Approximate values from a learned model for known or invented materials

We ran ML-DFT-r2SCAN on UCo3Sn2 (P6/mmm) and found that its elastic constant (C11) is 180 GPa. We ran ML-r2SCAN with HSE06 band edges on the HfN/Si(001) interface (remark: this method failed a lab check) and found that its hole barrier is 0.6 eV.